Learned estimates of DFT results (not simulated directly)

When Ra₃WO₆ (R3̄) (calculated at 300 K) is calculated with ML-DFT-r2SCAN, the lattice thermal conductivity is 1.96 W/(m K). We ran ML-DFT-r2SCAN on LuGaF₆ (P4/mmm) (calculated at 300 K) and found that its lattice thermal conductivity is 4.2 W/(m K). When HfAlGaIN₃ (P4̄) (calculated at 300 K) is calculated with ML-r2SCAN+rVV10, the lattice thermal conductivity is 15.5 W/(m K). When Y₄Sc₂Hg₃Te₆S₆ (F4̄3m) (calculated at 300 K) is calculated with ML-DFT-r2SCAN, the lattice thermal conductivity is 0.79 W/(m K). When Ca₄SeBr₂O₂ (P1̄) (calculated at 300 K) is calculated with ML-DFT-r2SCAN, the lattice thermal conductivity is 2.03 W/(m K). We ran ML-DFT-r2SCAN on YSbO₄ (C2) (calculated at 300 K) and found that its lattice thermal conductivity is 5.0 W/(m K). We ran ML-DFT-r2SCAN on IOF (R3̄) (calculated at 300 K) and found that its lattice thermal conductivity is 1.52 W/(m K). When SnO(SeO₄) (C2/c) (calculated at 300 K) is calculated with ML-DFT-r2SCAN, the lattice thermal conductivity is 2.52 W/(m K). We ran ML-r2SCAN+rVV10 on LiSrP (P6₃/mmc) (calculated at 300 K) and found that its lattice thermal conductivity is 4.0 W/(m K). When SnOS (P2/m) (calculated at 300 K) is calculated with ML-DFT-r2SCAN, the lattice thermal conductivity is 13.9 W/(m K). When CoScCrO₄ (Imma) (calculated at 300 K) is calculated with ML-DFT-r2SCAN, the lattice thermal conductivity is 23.9 W/(m K). When K₃WO₄Cl (P4/nmm) (calculated at 300 K) is calculated with ML-DFT-r2SCAN, the lattice thermal conductivity is 0.77 W/(m K). We ran ML-DFT-r2SCAN on Y₄GeO₈ (Pnma) (calculated at 300 K) and found that its lattice thermal conductivity is 3.51 W/(m K). We ran ML-r2SCAN+U on BaMn(SeO₄)₂ (I4̄m2) (calculated at 300 K) and found that its lattice thermal conductivity is 1.06 W/(m K). When ScGa₃As₄ (Cm) (calculated at 300 K) is calculated with ML-DFT-r2SCAN, the lattice thermal conductivity is 13.3 W/(m K). We ran ML-DFT-r2SCAN on EuMnSbO (P4/nmm) (calculated at 300 K) and found that its lattice thermal conductivity is 4.9 W/(m K).